Surrogate-model predictions

| Crystal | Theory | Separation work [J m⁻²] |
|---|---|---|
| ZnSiAs2(100) (I-42d) with a CaS(100) (Fm-3m) overlayer | ML-r²SCAN+rVV10 | 0.32 |
| P63/mmc Tl(10-11) on Pm-3m YbIn(110) | ML-r²SCAN+rVV10 | 1.26 |
| Fm-3m Ag(100) on C2/c Pd5B2(201) | ML-r²SCAN+rVV10 | 2.59 |
| C2/m TaSb2(001) on P-31m Ta2N(0001) | ML-r²SCAN+rVV10 | 4.38 |